crystal & symmetry & system & functional & remark & result \\
\hline
Rb6La3MnFeAg12S16 & P63, #173 & - & ML-HSE06 & - & electronic part of the relative permittivity (ε_el) 5.39 \\
AlIn2Ga2B4As9 & P3m1, #156 & - & ML-r²SCAN+rVV10 & - & electron effective mass 0.191 m0 \\
ZrIrSi & Pnma, #62 & Ir/Si site exchange, charge: 0 & ML-r2SCAN & - & E_f (close antisite pair) 2.45 eV \\
ordered Mg0.8Hg0.2Se & Cmc21, #36 & - & ML-HSE06 & - & predicted band gap 2.62 eV \\
glassy Al0.57Zr0.31Ti0.12O1.715 & - & - & ML-r²SCAN+rVV10 & a learned potential made the glass & energy of formation ΔE_f -3.38 eV/atom \\
Au8CrO4(AsO4)7 & C2, #5 & - & ML-HSE06 & - & predicted band gap 2.95 eV \\
amorphous Sb41Ge16S43 & - & - & an ML model of a learned potential & - & density (d) 4.40 g/cc \\
(100) NiCuP surface & F-43m, #216 & - & ML-r²SCAN+rVV10 & - & vacuum work function 4.90 eV \\